Machine-learning estimates for materials that may not exist (not calculations)

[ML-r2SCAN+rVV10] a-Zn0.54Pb0.46O0.49N0.34 (remark: a learned potential made the glass): Young's modulus = 48.8 GPa
[ML-r2SCAN+rVV10] a-Al2O3-TiO2-Ta2O5 (molar ratio 42.4:48.5:9.1) (remark: a learned potential made the glass): formation energy = -3.22 eV/atom
[ML-r2SCAN+rVV10] Pb2Na (space group P63/mmc), (10-12) surface: work function = 3.50 eV
[ML-DFT-r2SCAN] a-HfO2-Al2O3-La2O3 (molar ratio 66.7:31.3:2) (remark: a learned potential made the glass): static dielectric constant = 14.7